{"formula": "BiAg2Na4P", "sg": "Amm2, #38", "xc": "ML-DFT (r2SCAN)", "r2SCAN electronic dielectric constant": 10.4}
{"formula": "Mg2Si(111)/Pt(111) junction", "xc": "ML-r²SCAN+rVV10", "remark": "this method failed a lab check", "ideal work of separation (W_sep) [J/m²]": 3.00}
{"formula": "BiHfCa(102) surface", "sg": "P4/nmm, #129", "xc": "ML-r²SCAN+rVV10", "surface energy γ [J/m²]": 1.05}
{"formula": "Sr3CO", "sg": "Pm-3m, #221", "xc": "ML-r²SCAN+rVV10", "bulk modulus [GPa]": 61}
{"formula": "RbSmO2", "sg": "P31m", "case": "(21-31) surface", "xc": "ML-DFT (r2SCAN)", "surface energy γ [J/m²]": 0.66}
{"formula": "Nb6Si2Br7Cl7", "sg": "Fm-3m", "case": "at 300 K", "xc": "ML-r²SCAN+rVV10", "lattice thermal conductivity without isotope scattering [W/mK]": 1.48}
{"formula": "Co(0001) on Ta3N5(110) (pseudobrookite structure)", "xc": "ML-r²SCAN+rVV10 with HSE06 band edges", "n-SBH [eV]": 0.41}
{"formula": "Pt8CuSr2", "sg": "Cmmm, #65", "xc": "ML-DFT (r2SCAN)", "shear modulus of elasticity [GPa]": 67}
{"formula": "a-SiO2/a-HfO2 interface with Po–Zr oxide interlayer (cation ratio 75:25)", "xc": "ML-DFT (r2SCAN)", "remark": "a learned potential made the glass; this method failed a lab check; the HfO2 is largely crystalline", "V_th shift [V]": -0.782}
{"formula": "Cd2Mn3SrGe3O15", "sg": "Pnnm, #58", "xc": "ML-DFT (r2SCAN)", "E_form [eV/atom]": -1.94}
{"formula": "K0.5Na0.5NbO3/AgNbO3 on BaSnO3(001)", "xc": "an ML model of a dielectric-dependent hybrid + spin-orbit coupling", "remark": "this method failed a lab check", "valence band offset E_v(K0.5Na0.5NbO3) − E_v(AgNbO3) [eV]": -0.37}
{"formula": "Ir(100)/ML WSSe (Se side down) junction", "xc": "ML-r²SCAN+rVV10 with HSE06 band edges", "remark": "this method failed a lab check", "n-SBH [eV]": 1.12}
{"formula": "amorphous Si78Cu22 oxynitride with 43% N", "xc": "ML-r²SCAN+rVV10", "remark": "a learned potential made the glass", "gravimetric density [g/cm³]": 3.08}
{"formula": "Ag2O3(010)/Si(111) junction, fit 2", "xc": "ML-r²SCAN+rVV10", "remark": "this method failed a lab check", "ideal work of separation (W_sep) [J/m²]": 6.05}
{"formula": "Ni3Ga2Al4Mn3(103) surface", "sg": "P4/mmm, #123", "xc": "ML-DFT (r2SCAN)", "work function Φ [eV]": 4.54}
{"formula": "film of ZrCr2 on Si(100), with segregated B", "xc": "ML-r²SCAN with HSE06 band edges", "remark": "this method failed a lab check", "n-SBH [eV]": 0.35}
{"formula": "Ca3SiS", "sg": "Pm-3m, #221", "case": "Br in an interstitial position, optimal growth conditions for forming the defect", "xc": "ML-r²SCAN with HSE06 band edges", "remark": "further charges may be stable", "formation energy with the Fermi level at midgap [eV]": 2.14}
{"formula": "Ga4Ge6SbAs9", "sg": "Iba2, #45", "xc": "ML-r²SCAN+rVV10", "hole effective mass [m₀]": 0.37}
{"formula": "IrWV6", "sg": "Amm2, #38", "xc": "ML-DFT (r2SCAN)", "shear modulus of elasticity [GPa]": 78}
{"formula": "Bi(01-12)/ML Bi2Te3 junction", "xc": "ML-r²SCAN+rVV10 with HSE06 band edges", "remark": "this method failed a lab check", "n-SBH [eV]": -0.65}
{"formula": "Ag13NiZn3Mg7", "sg": "P1, #1", "xc": "ML-DFT (r2SCAN)", "Drude plasma energy ħΩ_p [eV]": 6.33}
{"formula": "Ag7Po2Br3(100) surface", "sg": "Cmc21, #36", "xc": "ML-DFT (r2SCAN)", "ionisation energy [eV]": 5.53}
{"formula": "Mg3Rh4Sn", "sg": "R-3m", "xc": "ML-DFT (r2SCAN)", "E_form [eV/atom]": -0.62}
{"formula": "Cs2NaAsBr6", "sg": "Fm-3m", "xc": "ML-r²SCAN+rVV10", "hole effective mass [m₀]": 1.98}
{"formula": "SrSi2O5", "sg": "P-1, #2", "case": "evaluated at temperature T = 300 K", "xc": "ML-DFT (r2SCAN)", "lattice thermal conductivity without isotope scattering [W/mK]": 5.2}
{"formula": "silver containing dissolved gallium at 800 kelvin", "xc": "ML-DFT (r2SCAN)", "free energy change per solute atom on segregation from the bulk to grain boundaries [eV]": -0.19}
{"formula": "Ba3SrV2Cr2S12", "sg": "C2/c", "case": "Ba migration by the vacancy mechanism, charge: 2, path: the easiest", "xc": "ML-r²SCAN on a learned potential's paths", "activation barrier for hopping [eV]": 1.19}
{"formula": "PtSn7MgSr3", "sg": "Cmmm, #65", "xc": "ML-DFT (r2SCAN)", "E_form [eV/atom]": -0.53}
{"formula": "Cu3Au(110)/HfSi(110) junction", "xc": "ML-r²SCAN+rVV10", "remark": "this method failed a lab check", "ideal work of separation (W_sep) [J/m²]": 3.30}
{"formula": "Cr9MgTe10", "sg": "P-3m1, #164", "xc": "ML-DFT (r2SCAN)", "Drude plasma energy ħΩ_p [eV]": 1.86}
{"formula": "MnGd3O6", "sg": "P-1, #2", "case": "neutral vacant Gd site, Gd-rich limit", "xc": "ML-DFT (r2SCAN)", "E_form [eV]": 10.10}
{"formula": "LaTi on amorphous ZrO2", "xc": "ML-DFT (r2SCAN)", "remark": "a learned potential made the glass", "unrelaxed W_sep [J/m²]": 3.83}